Al2NiSn (1 2 0) (Pmn2_1, orthorhombic)
functional: an ML model of the study of adsorption in HSE06 (starting from r2SCAN's structures)
HSE06-calculated hydrogen adsorption energy ΔE_H: -0.4 eV

Ni, dilute Bi dopant
functional: ML-DFT-r2SCAN
enthalpy of solution from the pure element: 1.8 eV